Surrogate-model predictions

surrogate HSE06 gives Ga substituting for C paired with an O atom at an interstitial site in 4H-SiC (remark: shallow levels aren't counted) an energy of the 0/-1 transition below the conduction band bottom of 1.3 eV.
surrogate HSE06 gives In on La's site next to interstitial O in A-type La2O3 (remark: shallow levels aren't counted) a transition level below conduction band (-2/-4) of 0.45 eV.
ML-predicted HSE06 gives the Al_Si-Li_i pair in α-quartz SiO2 (remark: shallow levels aren't counted) a +1/0 charge-state transition energy above the VBM of 0.31 eV.
ML-estimated HSE06 predicts that a complex of Zn at a site normally held by Al and a vacancy on the Al sublattice at nearest-neighbour separation in zinc-blende AlAs (F-43m) has a charge-conserving binding energy for Zn_Al(-1) + v_Al(+1) → Zn_Al–v_Al(0) of 0.46 eV.
ML-estimated HSE06 gives the Zn vacancy and the Sc_Zn substitutional defect on neighbouring sites in ZnTe (F-43m) a pair binding energy (Sc_Zn(+1) + v_Zn(0) → Sc_Zn–v_Zn(+1)) of 0.33 eV.
estimated HSE06 gives the nearest-neighbour configuration of the N interstitial and Sn at a site normally held by Hf in monoclinic HfO2 (P21/c) a binding energy (positive if they attract) (Sn_Hf(0) + N_i(-3) → Sn_Hf–N_i(-3)) of 0.41 eV.
ML-HSE06 gives a defect pair of a substitutional Hf impurity at the Ge site and interstitial vanadium in rutile germanium oxide (P4$_{2}$/mnm, no. 136) (remark: shallow levels aren't counted) an ε(+/2+) − E$_{v}$ of 2.76 eV.
ML-estimated HSE06 gives a missing aluminum atom beside indium at an aluminum site in wurtzite AlN (P63mc) a binding energy (Fermi level at the conduction band's bottom) of 0.15 eV.
ML-predicted r2SCAN gives Ru interstitial carrying total charge +4 in YOF (R-3m) (rhombohedral) a migration energy of 2.36 eV.
estimated HSE06 predicts that the Si_i defect and the Be-on-Si substitution on neighbouring sites in silicon has a binding energy of the complex formed via Be_Si(-2) + Si_i(+2) → Be_Si–Si_i(0) of 2.87 eV.
ML-HSE06 gives S substituting for O and the Sb_Zr substitutional defect side by side in m-ZrO2 (remark: shallow levels aren't counted) a ε(+3/+1) − E_V of 1.61 eV.
estimated DFT-HSE06 gives a defect pair of interstitial vanadium and phosphorus-site chlorine in zinc-blende gallium phosphide (remark: shallow levels aren't counted) a transition level above valence band (+2/+1) of 1.05 eV.